cubic HgY2Se4 [Fd-3m] / ML-HSE06 / electronic permittivity: 7.2
CsCaInS3 [C2/c] / ML-r2SCAN and r2SCAN+rVV10 / electronic permittivity: 4.2
tetragonal MgZnS2O8 [I41/amd] / ML-r2SCAN / electronic permittivity by r2SCAN: 2.8
rhombohedral HfMo3O6 [R-3] / ML-HSE06 / electronic permittivity: 6.2
triclinic Bi14WO24 [P1] / ML-r2SCAN and HSE06 / electronic permittivity: 5.0
trigonal DyCrTeO6 [P-31c] / ML-HSE06 / electronic permittivity: 3.8
trigonal YCoTeO6 [P-31c] / ML-r2SCAN+U / electronic permittivity: 4.3
La4Ti6SeI4O18 [Pbcn] / ML-r2SCAN and r2SCAN+rVV10 / electronic permittivity: 5.1
monoclinic CsKSnS3 [C2/m] / ML-HSE06 / electronic permittivity: 3.5
SnMoO4 [C2/m] / ML-r2SCAN+U and HSE06 / electronic permittivity: 5.7
monoclinic Ga3AsTe2S [Cm] / ML-r2SCAN / electronic permittivity by r2SCAN: 9
orthorhombic SrO3 [Aea2] / ML-r2SCAN / electronic permittivity by r2SCAN: 2.8
hexagonal BaY2S4 [P-6m2] / ML-HSE06 / electronic permittivity: 5.2
rhombohedral PaSnCl6 [R-3] / ML-r2SCAN / electronic permittivity by r2SCAN: 3.7
monoclinic Pb2HgO2Cl2 [C2/m] / ML-r2SCAN / electronic permittivity by r2SCAN: 5.0
triclinic CdAl3As3Se [P-1] / ML-r2SCANh / electronic permittivity: 7.6
FeAgPt2O6 [Cmmm] / ML-r2SCAN+U and HSE06 / electronic permittivity: 7.6
trigonal AgGd(AsF4)2 [P-3] / ML-HSE06 / electronic permittivity: 2.6
triclinic GeTa2O6 [P1] / ML-HSE06 / electronic permittivity: 4.8
monoclinic ZnSnO3 [C2/c] / ML-r2SCAN / electronic permittivity: 4.1
monoclinic Cs3VO(SeO3)(O2)2 [Cm] / ML-r2SCAN / electronic permittivity: 2.7
orthorhombic CdSbP [C2221] / ML-r2SCAN and r2SCAN+rVV10 / electronic permittivity: 17
monoclinic CaRhO4 [P21] / ML-HSE06 / electronic permittivity: 11
cubic NiHfO3 [Pm-3m] / ML-r2SCAN / electronic permittivity by r2SCAN: 5.6
orthorhombic SrSn2O3 [Cmcm] / ML-r2SCAN / electronic permittivity: 5.2
ScAsO4 [Pnma] / ML-r2SCAN / electronic permittivity by r2SCAN: 3.5
YPS4 [I41/acd] / ML-HSE06 / electronic permittivity: 5.3
orthorhombic CsPbCrF6 [Imma] / ML-HSE06 / electronic permittivity: 2.5
monoclinic SrCaCoN2 [C2/m] / ML-r2SCAN and HSE06 / electronic permittivity: 6.1
triclinic FrCsSnHgTe4 [P-1] / ML-r2SCAN / electronic permittivity: 5.9
monoclinic K2SrNpSe4 [P2/m] / ML-HSE06 / electronic permittivity: 4.8
LaInS3 [P21/m] / ML-HSE06 / electronic permittivity: 6.2